Values estimated by a neural network for real and hypothetical materials

We ran ML-HSE06 + spin-orbit coupling on the interface of ZnxCd1−xSe (x = 0.375) with InxAl1−xAs (x = 0.5), coherently strained to (110)-oriented InAs0.125P0.875 (remark: this method failed a lab check) and found that its conduction band offset ΔEc (positive if lower in the first layer) is 0.38 eV.

We ran ML-HSE06+D3 on SiPS [P2221] and found that its estimated VBM–CBM gap is 2.89 eV.